Estimates from a network trained on simulations for known or invented materials:

LaTa2O5N in Pc, (10-1) surface, from the bulk band edges | ML-HSE | IP 6.51 eV
TiNa2O3 in C2/c, No. 15, (10-1)-oriented surface, from the bulk band edges | ML-HSE | IP 6.44 eV
La2PdS5 in Pnma, (101) surface, from the bulk band edges | ML-HSE | IP 5.39 eV
K2SeO4·8H2O in P-1, No. 2, (111)-oriented surface, from the bulk band edges | ML-r²SCAN+rVV10 | IP 6.65 eV
TcSi24O47 in P1, (1-10) surface, from the bulk band edges | ML-HSE | IP 6.78 eV
InYCa2S5 in Cmc21, No. 36, (110)-oriented surface, from the bulk band edges | ML-HSE | IP 6.47 eV
Cd2ZnH6 in Cmce, (001) surface, from the bulk band edges | ML-r²SCAN | IP 5.82 eV
BiNiY in F-43m, No. 216, (110)-oriented surface, from the bulk band edges | ML-r²SCAN | IP 3.57 eV
Ba2Nd2ZnW2O12 in R-3, (2-1-13) surface, from the bulk band edges | ML-HSE (remark: 4f levels left out) | IP 7.35 eV
Y2Mg2GeO7 in P-421m, (201) surface, from the bulk band edges | ML-r²SCAN | IP 6.48 eV
C4H8Tl2In4NiO10 in P21/c, No. 14, (011)-oriented surface, from the bulk band edges | ML-r²SCAN+U+rVV10 | IP 5.44 eV
Ti4Al2O11 in C2/c, No. 15, (20-1)-oriented surface, from the bulk band edges | ML-HSE | IP 8.54 eV
In2Ba2Se5 in C2/c, No. 15, (110)-oriented surface, from the bulk band edges | ML-r²SCAN+rVV10 | IP 5.36 eV
Sr3Bi2Se6 in C2/m, (010) surface, from the bulk band edges | ML-r²SCAN+rVV10 | IP 4.88 eV
InGa2AsTe3 in P21, No. 4, (10-1)-oriented surface, from the bulk band edges | ML-HSE | IP 5.33 eV
CuNaLiGe4O10 in P-1, No. 2, (120)-oriented surface, from the bulk band edges | ML-HSE | IP 8.19 eV
GaRbO in I4/mmm, No. 139, (100)-oriented surface, from the bulk band edges | ML-HSE | IP 3.06 eV
Ca4As2O in I4/mmm, (101) surface, from the bulk band edges | ML-r²SCAN+rVV10 | IP 2.80 eV
Mg7Be3ZnSi3O17 in P1, (11-1) surface, from the bulk band edges | ML-HSE | IP 7.47 eV
Ba7In2Te6F8 in C2/m, (010) surface, from the bulk band edges | ML-r²SCAN | IP 4.09 eV
Ce2OBr3 in C2/m, (310) surface, from the bulk band edges | ML-r²SCAN | IP 3.69 eV
WScMn2O6 in P1, No. 1, (010)-oriented surface, from the bulk band edges | ML-HSE | IP 5.03 eV
GaLaSr3Ba9Te15 in C2, No. 5, (111)-oriented surface, from the bulk band edges | ML-r²SCAN+rVV10 | IP 4.66 eV
Lu3TaO7 in P-1, (011) surface, from the bulk band edges | ML-HSE | IP 7.47 eV
Cu2HfS3 in P31c, (11-20) surface, from the bulk band edges | ML-HSE | IP 5.66 eV
LaRa2SbO6 in Fm-3m, No. 225, (110)-oriented surface, from the bulk band edges | ML-HSE | IP 6.32 eV
Hf2B2O7 in Pnma, (012) surface, from the bulk band edges | ML-HSE | IP 8.55 eV
SnZnF6 in R-3, No. 148, (10-14)-oriented surface, from the bulk band edges | ML-HSE | IP 11.91 eV
Ga7AlO12 in P-1, No. 2, (01-1)-oriented surface, from the bulk band edges | ML-HSE | IP 8.71 eV
Mg2OS in Pmmn, (010) surface, from the bulk band edges | ML-r²SCAN | IP 4.83 eV
Sr2ZnSi2O7 in C2/c, (001) surface, from the bulk band edges | ML-r²SCAN | IP 6.58 eV
LiK3P4 in Pnma, No. 62, (101)-oriented surface, from the bulk band edges | ML-HSE | IP 2.82 eV